{"formula": "Ni alloyed with Hf (T = 850 K)", "xc": "ML-r²SCAN", "grain-boundary segregation free energy ΔG_seg [eV]": -0.88}
{"formula": "non-crystalline Si16.5Y10.9Te5.6Zr4.5O48.8N13.8", "xc": "ML-r²SCAN with HSE06's shift", "remark": "a learned potential made the glass; this method failed a lab check", "predicted E_g (Tauc) [eV]": 3.87}
{"formula": "non-crystalline As-Se-Hf (20 at.% Se and 19 at.% Hf, balance As)", "xc": "ML-r²SCAN+rVV10", "remark": "a learned potential made the glass", "mass density (ρ) [g/cm^3]": 6.63}
{"formula": "Sb3HgS", "sg": "Pm-3m, No. 221", "xc": "ML-r²SCAN", "formation energy per atom [eV/atom]": 0.08}
{"formula": "monolayer SnSe2 on Zr(10-10)", "xc": "ML-r²SCAN+rVV10", "ideal work of separation (unrelaxed) [J/m²]": 7.45}
{"formula": "beta-Ca3N2", "case": "(0001)-oriented surface, from the bulk band edges", "xc": "ML-r²SCAN", "valence band maximum below the vacuum level [eV]": 2.52}
{"formula": "Fe3MoBr4Cl7", "sg": "P-1", "xc": "ML-r²SCAN+rVV10", "shear modulus μ [GPa]": 7.5}
{"formula": "TiSnF6", "sg": "Cc", "xc": "ML-r²SCAN", "remark": "without LO-TO splitting", "highest Γ-point phonon frequency [cm^-1]": 664}
{"formula": "V2AgZn3", "sg": "Fmmm, No. 69", "xc": "ML-r²SCAN", "formation energy per atom [eV/atom]": -0.03}
{"formula": "ZnTiTa2O8", "sg": "P2, No. 3", "xc": "ML-r²SCAN", "clamped-ion dielectric permittivity ε(∞)": 5.34}
{"formula": "LaTiClF6", "sg": "P4/nmm, No. 129", "xc": "ML-r²SCAN", "predicted bandgap energy [eV]": 3.28}
{"formula": "Zr2V3Re", "sg": "R-3m", "case": "(01-12) surface", "xc": "ML-r²SCAN", "specific surface energy [J/m²]": 2.53}
{"formula": "non-crystalline Al24La10.9Si8.7O29.9N26.5", "xc": "ML-r²SCAN+rVV10", "remark": "a learned potential made the glass", "energy of formation ΔE_f [eV/atom]": -2.38}
{"formula": "CaO(100) (Fm-3m)/ScPdSb(110) (F-43m) junction", "xc": "ML-r²SCAN+rVV10 with HSE06 band edges", "valence band offset (CaO relative to ScPdSb) [eV]": -3.47}
{"formula": "bilayer Cd2SbTe2", "xc": "ML-r²SCAN+rVV10", "remark": "this method failed a lab check", "interfacial work of separation [J/m²]": 0.305}
{"formula": "Si0.7Hf0.3O1.71N0.19 deposited on 1L-MoTe2", "xc": "ML-r²SCAN with hybrid band edges", "remark": "a learned potential made the glass; this method failed a lab check", "conduction band offset (Si0.7Hf0.3O1.71N0.19 relative to MoTe2) [eV]": 2.01}
{"formula": "Sc3Mo2C3N2", "sg": "P63/mmc, No. 194", "xc": "ML-r²SCAN, quasi-harmonic to first order", "average linear CTE at room temperature (r2SCAN) [×10⁻⁶ K⁻¹]": 6.1}
{"formula": "Ni alloyed with C (T = 600 K)", "xc": "ML-r²SCAN", "grain-boundary segregation free energy ΔG_seg [eV]": -0.81}
{"formula": "non-crystalline Se-Sr-Ga (26 at.% Sr and 15 at.% Ga, balance Se)", "xc": "ML-r²SCAN", "remark": "a learned potential made the glass", "zero-frequency dielectric constant": 13.8}
{"formula": "Cu2BeSiO4", "sg": "Pc", "xc": "ML-HSE06", "predicted bandgap energy [eV]": 2.45}
{"formula": "Fm-3m Ir(111) on F-43m AlSb(100)", "xc": "ML-r²SCAN+rVV10", "remark": "this method failed a lab check", "separation work [J/m²]": 3.15}
{"formula": "amorphous H36Si41N9B14 at 1.956 g/cm³", "xc": "ML-r²SCAN", "remark": "a learned potential made the glass", "zero-frequency dielectric constant": 10.6}
{"formula": "Zr4N2H", "sg": "C2/m, No. 12", "case": "(001)-oriented surface", "xc": "ML-r²SCAN", "specific surface energy [J/m²]": 1.77}
{"formula": "P", "sg": "P-1, No. 2", "case": "O on a lattice site", "xc": "ML-HSE06", "remark": "further charges may be stable", "(0/-) level relative to the valence band maximum [eV]": 1.54}
{"formula": "SnSbTe3", "sg": "R3m, No. 160", "case": "neutral Te vacancy, Te-rich", "xc": "ML-r²SCAN+rVV10", "formation energy [eV]": 0.91}
{"formula": "non-crystalline Al18.1Zn15B11.1O49.6N6.1", "xc": "ML-r²SCAN", "remark": "a learned potential made the glass", "zero-frequency dielectric constant": 8.7}
{"formula": "WTeI3", "sg": "C2/c", "xc": "ML-r²SCAN+U+rVV10 and HSE06", "clamped-ion dielectric permittivity ε(∞)": 7.35}
{"formula": "BaZnAsF", "sg": "P4/nmm, No. 129", "case": "Mo-for-As substitution", "xc": "ML-HSE06", "remark": "further charges may be stable", "(+/0) level relative to the valence band maximum [eV]": 0.43}
{"formula": "Nb3Mn8Al", "sg": "Cm", "xc": "ML-r²SCAN", "shear modulus μ [GPa]": 89}
{"formula": "DyBiSc2(AlO3)4", "sg": "P-1, No. 2", "case": "(011)-oriented surface", "xc": "ML-r²SCAN", "specific surface energy [J/m²]": 1.32}
{"formula": "c-BN(110) contacted by TiRe", "xc": "ML-r²SCAN with HSE06 band edges", "remark": "this method failed a lab check", "n-type SBH [eV]": 3.30}
{"formula": "Ca2MgSn3Te6", "sg": "C2/m, No. 12", "xc": "ML-r²SCAN and r²SCAN+rVV10", "clamped-ion dielectric permittivity ε(∞)": 13.5}